Neural-network predictions:

crystal  symmetry  functional  bulk modulus [GPa]
LiAg3Mg4Zn4Al4O16  #1  ML-r2SCAN  124